At the ML-r2SCAN with HSE06's shift level, melt-quenched amorphous Ta0.3Zr0.29Al0.28Si0.13O2.01 (remark: a learned potential made the glass; this method failed a lab check) shows an estimated Tauc band gap of 5.0 eV.

According to ML-r2SCAN, RhSi in contact with InGaP2 (110) has an interfacial energy per unit area (γ_int) of 1.1 J/m2.